ML estimates for materials that may not exist (not calculations).

Formula	Space group	System	Theory	Frequency below which heat is carried (90%) [cm-1]
cubic RuSr2H6	Fm-3m, no. 225	at 300 K	ML-r2SCAN	127